# Surrogate-model predictions (not first-principles results)

1. MgHfNb2N4 in P2/m, #10: ML-r²SCAN CIE 1976 lightness 81
2. BiCu3S4 in Pmn21, #31: ML-r²SCAN C66 19 GPa
3. Y4Zn3Ga8PtRh16 in P21/m, #11: ML-r²SCAN solar-weighted absorptance of an optically thick sample 43 %
4. PtSnO3 in R-3: ML-r2SCAN+U+rVV10 estimated min. direct gap 1.2 eV
5. YSm2Mg in Immm, #71: ML-r²SCAN density of states at the Fermi energy 1.2 per eV per atom
6. AgSn2GaSe4 in R3m: ML-r²SCAN density of states at the Fermi energy 0.18 per eV per atom
7. Ba2HgSe2 in P42/mcm, neutral Se vacancy: ML-r2SCAN+rVV10 net moment change per monovacancy (ΔM_vac) 0.00 μ_B
8. MgAu3 in Cmcm, #63: ML-r²SCAN density 15 g/cm3